Surrogate-model predictions

Q: What does surrogate r2SCAN meta-GGA give for Ti migration by the interstitial mechanism in SiC [P63mc] (4H, charge +1)?
A: The migration barrier is 2.89 eV.

Q: What does estimated r2SCAN meta-GGA give for Au migration by the interstitial mechanism in Ga2O3 [C2/m] (β-phase, charge +3)?
A: The migration barrier is 1.07 eV.

Q: What does ML-predicted r2SCAN meta-GGA give for V_Au-mediated Ta_Au diffusion in Au?
A: The migration barrier is 1.09 eV.

Q: What does estimated r2SCAN meta-GGA give for Sb diffusing interstitially in anatase TiO2 (-1 charge state)?
A: The migration barrier is 0.98 eV.

Task: estimate the ML-predicted r2SCAN meta-GGA result for V_N-mediated Li_N diffusion in TiN.
Answer: migration barrier 3.3 eV

Task: estimate the estimated HSE06 hybrid DFT result for Y migration by the interstitial mechanism in InGaAs2 [P-4m2] (ordered zinc-blende, charge +1).
Answer: migration barrier 1.08 eV

Task: estimate the ML-estimated HSE06 hybrid DFT result for Ga diffusing interstitially in bulk 2H-MoS2 (-1 charge state).
Answer: migration barrier 1.18 eV

Q: What does ML-predicted r2SCAN meta-GGA give for V_Nb-mediated Pd_Nb diffusion in Nb?
A: The migration barrier is 1.27 eV.

Q: What does surrogate r2SCAN meta-GGA give for Be diffusing interstitially in AlAs (neutral)?
A: The migration barrier is 0.66 eV.

Task: estimate the ML-estimated HSE06 hybrid DFT result for H diffusing interstitially in zinc-blende BAs (-1 charge state).
Answer: migration barrier 1.12 eV

Q: What does surrogate r2SCAN meta-GGA give for Mn diffusing interstitially in θ-Al2O3 (+4 charge state)?
A: The migration barrier is 1.67 eV.

Task: estimate the ML-estimated r2SCAN meta-GGA result for Br diffusing interstitially in orthorhombic YF3 (-1 charge state).
Answer: migration barrier 0.85 eV